All values below are estimates from a machine-learned model of what the named method would give, not calculations or measurements. Some random noise has been added.

Property: work of separation after relaxation; system: a layer of palladium(001) on a substrate of strontium molybdate(IV) (110) with B at an areal density of 5.6 nm^-2 sandwiched between them (remark: this method has passed no lab check, and failed one on pairs that react); ML-r2SCAN+rVV10 value: 1.7 J m⁻².
Q: What is the ML-r2SCAN+rVV10 film-substrate work of separation (including relaxation, with the impurity remaining on the surface where it is more stable) for the interface between iridium(111) and titanium nitride (110) containing 10.3 Cl atoms per square nanometre (remark: this method has passed no lab check, and failed one on pairs that react)? A: about 1.02 J m⁻².
As for the copper(111)/Sr-terminated strontium molybdate(IV) (001) interface after the addition of S at 0.20 monolayer coverage (remark: not checked against measurements), the interfacial work of separation (both surfaces relaxed, impurity retained by the one that binds it more strongly) with ML-r2SCAN meta-GGA comes out at 1.1 J m⁻².
What does ML-r2SCAN meta-GGA give for the relaxed separation energy per unit area of a film of tantalum(110) on TiO2-terminated strontium titanate (001) with 6.6 atoms of N per square nanometre at the interface (remark: not checked against measurements)? 1.4 J m⁻².
Note that the ML-r2SCAN meta-GGA film-substrate work of separation (including relaxation, with the impurity remaining on the surface where it is more stable) for the interface between palladium(001) and Sr-terminated strontium hafnate (101) containing 10.5 atoms of F per square nanometre (remark: not checked against measurements) is about 0.48 J m⁻².
Estimated relaxed work of adhesion for the gallium(010)/polar orthorhombic hafnia-type zirconia(110) interface after the addition of S at 1/3 monolayer coverage (remark: not checked against measurements) (ML-r2SCAN meta-GGA): 0.96 J m⁻².
For the work of separation (relaxed, with the impurity staying on whichever surface gives the lower energy) of molybdenum monocarbide (10-10) coated with palladium(111), with an amount of F equivalent to 1/2 ML at the boundary (remark: this method has passed no lab check, and failed one on pairs that react), ML-r2SCAN+rVV10 yields about 1.4 J m⁻².
The table lists the ML-r2SCAN meta-GGA relaxed work of separation for a layer of indium(101) on a substrate of β-gallia-type alumina(100) with B at 0.50 monolayer coverage sandwiched between them (remark: not checked against measurements) as 0.13 J m⁻².
For reference, the ML-r2SCAN meta-GGA relaxed interfacial work of separation for the indium(101)/magnesium diboride (10-11) interface with N at 8.9 atoms per nm² (remark: not checked against measurements) is about 0.0 J m⁻².
Here the work of separation after relaxation for tantalum(110) bonded to yttrium oxyfluoride (0001) with 6.4 Mg atoms per square nanometre in between (remark: not checked against measurements) is given by ML-r2SCAN meta-GGA as 0.9 J m⁻².
Using ML-r2SCAN+rVV10, we find that the interfacial work of separation (both surfaces relaxed, impurity retained by the one that binds it more strongly) for an interface holding F at an areal density of 1.8 nm^-2 between yttrium(0001) and yttrium fluoride (010) (remark: this method failed a lab check: a work of adhesion's change between two substrates) is 0.7 J m⁻².
Applied to tungsten(110) on yttrium orthoaluminate (010) with S at 2.7 atoms per nm² where the two meet (remark: this method failed a lab check: a work of adhesion's change between two substrates), ML-r2SCAN+rVV10 gives the separation energy per unit area (after relaxation, impurity kept on the side that minimizes the energy) as 2.08 J m⁻².
If ML-r2SCAN+rVV10 is used for O-terminated PdCoO2(0001) covered first with Mn at a dose of 3.4e14 cm^-2 and then with Pt3Sn(111) (remark: this method has passed no lab check, and failed one on pairs that react), the resulting work of separation (relaxed, with the impurity staying on whichever surface gives the lower energy) is about 2.7 J m⁻².
If ML-r2SCAN meta-GGA is used for a layer of platinum(111) on a substrate of dinickel boride (101) with 4.2 atoms of S per square nanometre sandwiched between them (remark: not checked against measurements), the resulting separation energy per unit area (after relaxation, impurity kept on the side that minimizes the energy) is about 1.53 J m⁻².
Evaluating the film-substrate work of separation (including relaxation, with the impurity remaining on the surface where it is more stable) for the silver(111)/nickel germanide (111) interface with 4.9e14 Zr atoms per square centimetre (remark: not checked against measurements) with ML-r2SCAN meta-GGA gives about 1.8 J m⁻².
The table lists the ML-r2SCAN+rVV10 relaxed separation work (lower of the values for leaving the impurity on the film or on the substrate) for a layer of ruthenium aluminide (110) on a substrate of tantalum monoboride (111) with 2.9e14 atoms/cm² of S sandwiched between them (remark: this method has passed no lab check, and failed one on pairs that react) as 2.5 J m⁻².
